Predictions of a model fitted to DFT for materials that may not exist

- amorphous Zr57La32Hf11 oxide: ML-r2SCAN+rVV10 (remark: a learned potential made the glass) volumetric mass density 6.16 g/cm³
- junction between InGaAs (In content 50%) and AlAsSb (Sb content 50%), coherently strained to (001)-oriented GaSb: ML-HSE06 + SOC (remark: this method failed a lab check) band offset CBM(AlAs0.5Sb0.5) − CBM(In0.5Ga0.5As) 0.96 eV